Rough figures, taken from calculations and perturbed at random.

System: Al dissolved in W at 400 K; functional: approximate r2SCAN; free energy of segregation to grain boundaries: about -0.6 eV.
The short answer is that the approximate HSE06 binding energy (positive if they attract) (between neutral defects) for a defect pair of a Cl-for-S substitution and a S vacancy in 2H-WS2 (No. 194) is 0.66 eV.
For Mg on Hf's site next to Mg on Hf's site in monoclinic HfO2 (P21/c) (remark: the host may rearrange around Mg_Hf–Mg_Hf(0)), the approximate HSE06 binding energy (positive if they attract) (between neutral defects) is about 0.29 eV.
If you need the binding energy (positive if they attract) (between neutral defects) for a defect pair of a substitutional C impurity and a substitutional S impurity in Ge, approximate HSE06 gives about 0.64 eV.
Going by approximate r2SCAN+rVV10 with HSE06 band edges, the hole barrier from the lower sheet into the upper for PtSeTe on Mo0.25W0.75S2 (remark: this method failed a lab check: barrier for holes) should be about -0.9 eV.
Approximate r2SCAN predicts the unrelaxed work of separation for the amorphous Al2O3/crystalline Mo3Ti interface, with 4.5 interfacial O atoms per nm² (remark: a learned potential made the glass) to be 2.47 J/m².
In approximate r2SCAN+rVV10 with HSE06 band edges, the electron barrier from the lower sheet into the upper associated with a Sb2Te2Se/ZrNBr heterobilayer is about -0.12 eV.
Evaluating the segregation energy per defect for the Σ11(113) boundary of rhodium with O solute in interstice 1 with approximate r2SCAN (VASP, on a learned potential's structure, cutoff ev: 450, mesh ang: 32, semicore: True) gives about -1.18 eV.
Within approximate r2SCAN, the segregation energy per defect for a Σ = 7 (123) boundary in Rh with F inserted into interstice 1 comes to -2.0 eV.
The approximate r2SCAN+rVV10 with HSE06 band edges data give the valence offset (film less substrate) for the PbBr2(001) (Pnma)/KLaTe2(0001) (R-3m) heterojunction as about -2.9 eV.
Applied to Be_{i} migration in Al2O3 (No. 12, θ-phase, charge state +2), approximate r2SCAN gives the upper bound on the migration barrier (within the (2 0 -1) plane) as about 0.7 eV.
